# Values estimated by a neural network for known or invented materials (not first-principles results)

Within ML-r2SCAN+rVV10, SmHf2(0 0 1) [P4/nmm, #129] is found to have an average surface stress (fxx + fyy)/2 (positive in tension) of 1.01 N/m.
The (100) surface of RbGaCl4 [P21/c] was studied in ML-r2SCAN meta-GGA, where its average surface stress (fxx + fyy)/2 (positive in tension) equals 0.10 N/m.
Within ML-r2SCAN meta-GGA, Sr2(SO4)3(2 0 -1) [C2/c, #15] is found to have an average surface stress (fxx + fyy)/2 (positive in tension) of 0.51 N/m.
ordered AgInSe1.5S0.5(1 3 -1) [C2, #5] was studied in ML-r2SCAN+rVV10, where its average surface stress (fxx + fyy)/2 (positive in tension) equals 0.37 N/m.
Within ML-r2SCAN meta-GGA, Ti3FeSiS7(11-20) [P6_3, #173] is found to have an average surface stress (fxx + fyy)/2 (positive in tension) of 0.20 N/m.
Gd(NO3)(OH)2(1 0 0) [P2_1, #4] was studied in ML-r2SCAN+rVV10, where its average surface stress (fxx + fyy)/2 (positive in tension) equals 0.52 N/m.
Within ML-r2SCAN meta-GGA, CaAgGa(3 0 1) [Pnma, #62] is found to have an average surface stress (fxx + fyy)/2 (positive in tension) of 0.53 N/m.
The (10-10) surface of Ti6CdTe2 [P-62m] was studied in ML-r2SCAN meta-GGA, where its average surface stress (fxx + fyy)/2 (positive in tension) equals 0.62 N/m.
The (0001) surface of BaSc2O(GaO3)2 [R32] was studied in ML-r2SCAN meta-GGA, where its average surface stress (fxx + fyy)/2 (positive in tension) equals -1.14 N/m.
SrAl2O4(1 1 1) [Fd-3m, #227] was studied in ML-r2SCAN meta-GGA, where its average surface stress (fxx + fyy)/2 (positive in tension) equals 0.83 N/m.
Within ML-r2SCAN+rVV10, K3LaAs2S8(1 1 0) [C2/c, #15] is found to have an average surface stress (fxx + fyy)/2 (positive in tension) of 0.13 N/m.
Within ML-r2SCAN+rVV10, the (113) surface of K16Hg5Te8 [P4/mmm] is found to have an average surface stress (fxx + fyy)/2 (positive in tension) of 0.10 N/m.
Nd3NiAlS7(10-10) [P6_3, #173] was studied in ML-r2SCAN meta-GGA, where its average surface stress (fxx + fyy)/2 (positive in tension) equals 0.49 N/m.
NaYSiGe3Ir(0 1 0) [Immm, #71] was studied in ML-r2SCAN meta-GGA, where its average surface stress (fxx + fyy)/2 (positive in tension) equals 0.43 N/m.
In6BO12(14-50) [R-3, #148] was studied in ML-r2SCAN meta-GGA, where its average surface stress (fxx + fyy)/2 (positive in tension) equals 1.12 N/m.
SrSiF6(10-14) [R-3m, #166] was studied in ML-r2SCAN meta-GGA, where its average surface stress (fxx + fyy)/2 (positive in tension) equals 1.18 N/m.
Ca5La3TaCN3(1 1 1) [Cm, #8] was studied in ML-r2SCAN meta-GGA, where its average surface stress (fxx + fyy)/2 (positive in tension) equals 0.29 N/m.
NiP2O6(0001) [P-31m, #162] was studied in ML-r2SCAN+U, where its average surface stress (fxx + fyy)/2 (positive in tension) equals -2.39 N/m.
Ti4MoN4(1 0 1) [I4/m, #87] was studied in ML-r2SCAN meta-GGA, where its average surface stress (fxx + fyy)/2 (positive in tension) equals 0.07 N/m.
Within ML-r2SCAN meta-GGA, NbTlInSiMo2O12(0001) [P-3m1, #164] is found to have an average surface stress (fxx + fyy)/2 (positive in tension) of 0.05 N/m.
The (001) surface of BaBeSe2 [I-42d] was studied in ML-r2SCAN meta-GGA, where its average surface stress (fxx + fyy)/2 (positive in tension) equals 0.01 N/m.
Within ML-r2SCAN meta-GGA, ScSbSe3(1 0 1) [P2_1/c, #14] is found to have an average surface stress (fxx + fyy)/2 (positive in tension) of 0.29 N/m.
The (110) surface of AgCa2GaSe4 [Pmn21] was studied in ML-r2SCAN+rVV10, where its average surface stress (fxx + fyy)/2 (positive in tension) equals 0.26 N/m.
PrSrRh(0 0 1) [Pnma, #62] was studied in ML-r2SCAN meta-GGA, where its average surface stress (fxx + fyy)/2 (positive in tension) equals 0.57 N/m.
NiIr(1 0 0) [C2/m, #12] was studied in ML-r2SCAN meta-GGA, where its average surface stress (fxx + fyy)/2 (positive in tension) equals 2.66 N/m.
Ba2LaNbO6(1 0 0) [I4/m, #87] was studied in ML-r2SCAN meta-GGA, where its average surface stress (fxx + fyy)/2 (positive in tension) equals 0.27 N/m.
TiO2(0001) [P6_3/mmc, #194] was studied in ML-r2SCAN+rVV10, where its average surface stress (fxx + fyy)/2 (positive in tension) equals 0.31 N/m.
CsTlBr4(1 0 1) [Pnna, #52] was studied in ML-r2SCAN+rVV10, where its average surface stress (fxx + fyy)/2 (positive in tension) equals 0.06 N/m.
ScCo4Sb2(7 0 1) [P4_2/mnm, #136] was studied in ML-r2SCAN meta-GGA, where its average surface stress (fxx + fyy)/2 (positive in tension) equals 1.22 N/m.
Y6Sc2Sb2C3(1 1 -1) [C2, #5] was studied in ML-r2SCAN meta-GGA, where its average surface stress (fxx + fyy)/2 (positive in tension) equals 0.89 N/m.
RuSnS(0 0 1) [P2_1/c, #14] was studied in ML-r2SCAN meta-GGA, where its average surface stress (fxx + fyy)/2 (positive in tension) equals 0.19 N/m.
Within ML-r2SCAN+rVV10, Rb3LaSb2S8(1 0 -2) [P2_1, #4] is found to have an average surface stress (fxx + fyy)/2 (positive in tension) of 0.13 N/m.